Estimates for ideal, clean interfaces

According to surrogate r2SCAN+rVV10, PtSb(10-11) on Al(111) has an ideal work of separation of 2.62 J/m^2. According to surrogate r2SCAN+rVV10, KI(110) on KErS2(0001) has an ideal work of separation of 0.34 J/m^2. At the surrogate r2SCAN+rVV10 level, hexagonal Co(0001) on hexagonal ZnS(0001)B (remark: this method failed a lab check: work of separation) shows an ideal work of separation of 2.1 J/m^2. According to surrogate r2SCAN+rVV10, HoRh(100) on KMgF3(110) (remark: this method failed a lab check: work of separation) has an ideal work of separation of 0.95 J/m^2.